A fitted model's guesses for real and hypothetical materials (not simulated directly):

A Dy_Na center in rhombohedral Cu3Na3Sb2 (space group R3c) was studied in an ML model of the study of a defect (r²SCAN+rVV10, against HSE06's band edges) (remark: further charges may be stable), where its defect's formation energy in mid-gap, under the growth that favours it equals 2.02 eV.